Machine-learning estimates, not calculations

With ML-r2SCAN+rVV10, we obtain for a film of monoclinic TiO(201̄) on cubic NaCl(100) (remark: this method failed a lab check: work of separation) a work of separation of 0.61 J/m².
Calculations on Pnnm RuAs2(010) on F-43m CdS(110) with ML-r2SCAN+rVV10 yield a work of separation of 0.58 J/m².
With ML-r2SCAN+rVV10, we obtain for a film of hexagonal VB₂(101̄2) on cubic LaMg(110) a work of separation of 3.22 J/m².
With ML-r2SCAN+rVV10, we obtain for a film of tetragonal Ti₅Se₄(110) on cubic CdS(110) (remark: this method failed a lab check: work of separation) a work of separation of 0.56 J/m².
Calculations on a film of trigonal Ag₂F(011̄1) on monoclinic NdCuS₂(001) with ML-r2SCAN+rVV10 (remark: this method failed a lab check: work of separation) yield a work of separation of 1.32 J/m².
With ML-r2SCAN+rVV10, we obtain for a film of A15 W(111) on orthorhombic KAuO₂(001) (remark: this method failed a lab check: work of separation) a work of separation of 0.41 J/m².
Calculations on a film of cubic HoTe(100) on hexagonal Mg(0001) with ML-r2SCAN+rVV10 yield a work of separation of 0.89 J/m².
With ML-r2SCAN+rVV10, we obtain for C-ended W₂C(110) with an AgMg(110) overlayer (remark: this method has passed no lab check, and failed one on pairs that react) a work of separation of 2.18 J/m².
With ML-r2SCAN+rVV10, we obtain for a film of monoclinic Ta₂Se₃(101̄) on TiSi₂(010) [Cmcm] a work of separation of 1.44 J/m².
With ML-r2SCAN+rVV10, we obtain for a film of face-centered cubic Pt(110) on hexagonal WC(101̄1) a work of separation of 5.08 J/m².
Calculations on a film of orthorhombic Hf₃AlN(021) on tetragonal Ta₄N₅(001) with ML-r2SCAN+rVV10 yield a work of separation of 3.32 J/m².
Calculations on F-43m AlP(110) on Ama2 Sr2GeSe4(100) with ML-r2SCAN+rVV10 yield a work of separation of 0.58 J/m².
With ML-r2SCAN+rVV10, we obtain for a film of full-Heusler Co₂FeAl(111) on tetragonal BaZrN₂(001) (remark: this method failed a lab check: work of separation) a work of separation of 1.02 J/m².
With ML-r2SCAN+rVV10, we obtain for Mo(110) on Hf-ended HfB2(0001) (aluminium diboride structure) (remark: this method has passed no lab check, and failed one on pairs that react) a work of separation of 5.03 J/m².
Calculations on a film of rhombohedral Ti₅Al₂C₃(0001) on hexagonal CaIn₂P₂(0001) with ML-r2SCAN+rVV10 (remark: this method failed a lab check: work of separation) yield a work of separation of 2.81 J/m².
Calculations on a film of tetragonal TaO₂(100) on hexagonal Al₅C₃N(0001) with ML-r2SCAN+rVV10 (remark: this method failed a lab check: work of separation) yield a work of separation of 1.08 J/m².
With ML-r2SCAN+rVV10, we obtain for a film of hexagonal YSi₂(101̄1) on C49 ZrSi₂(001) a work of separation of 1.87 J/m².
With ML-r2SCAN+rVV10, we obtain for a film of orthorhombic V₃B₄(110) on hexagonal close-packed Lu(0001) a work of separation of 3.93 J/m².
Calculations on a film of L12 ThRh₃(100) on cubic FeCo(110) with ML-r2SCAN+rVV10 yield a work of separation of 4.36 J/m².
With ML-r2SCAN+rVV10, we obtain for a film of cubic LaRu₂(111) on orthorhombic Pt₂Ge₃(100) a work of separation of 2.98 J/m².
Calculations on a film of tetragonal Nb₃B₂(110) on D0a Cu₃Al(021) with ML-r2SCAN+rVV10 yield a work of separation of 3.79 J/m².
With ML-r2SCAN+rVV10, we obtain for a film of hexagonal PbI₂(0001) on hexagonal SrAgP(101̄0) a work of separation of 0.35 J/m².
Calculations on a film of tetragonal AgLaOS(001) on tetragonal BaTiO₃(110) with ML-r2SCAN+rVV10 yield a work of separation of 0.69 J/m².
Calculations on Pm-3n Nb3Au(100) on Pnma NiSi(001) with ML-r2SCAN+rVV10 yield a work of separation of 4.5 J/m².
With ML-r2SCAN+rVV10, we obtain for a film of cubic V₃Sb(110) on orthorhombic LaYO₃(100) (remark: this method failed a lab check: work of separation) a work of separation of 2.38 J/m².
With ML-r2SCAN+rVV10, we obtain for a film of tetragonal SrGa₄(112) on cubic YNiBi(100) (remark: this method failed a lab check: work of separation) a work of separation of 1.83 J/m².
Calculations on TiSi-ended Ti₅Si₃(0001) with a Li(110) overlayer with ML-r2SCAN+rVV10 (remark: this method has passed no lab check, and failed one on pairs that react) yield a work of separation of 1.79 J/m².
With ML-r2SCAN+rVV10, we obtain for a film of trigonal Ta₂C(0001) on cubic CdTe(110) (remark: this method failed a lab check: work of separation) a work of separation of 2.01 J/m².
Calculations on a film of orthorhombic BaAg₂(011) on cubic LuRh₂(111) with ML-r2SCAN+rVV10 yield a work of separation of 2.32 J/m².
With ML-r2SCAN+rVV10, we obtain for a film of TaN(112̄0) [P6̄2m] on cubic KCl(100) (remark: this method failed a lab check: work of separation) a work of separation of 0.35 J/m².
Calculations on a film of orthorhombic inverse perovskite Sr₃SiO(010) on orthorhombic LiC(011) with ML-r2SCAN+rVV10 yield a work of separation of 0.82 J/m².
Calculations on NiSi(210) with a Cu(001) overlayer with ML-r2SCAN+rVV10 (remark: this method has passed no lab check, and failed one on pairs that react) yield a work of separation of 3.04 J/m².